Compound & Space group & System & Method & IP [eV] \\
\hline
F8 K2 Mg3 & C2/m & (110) surface plane & ML-r2SCAN+rVV10 & 7.45 \\